Estimates from a network trained on simulations

ML-r2SCAN+rVV10 gives SiTe5 (0001) [P-3m1] a surface energy γ of 0.2 J/m^2.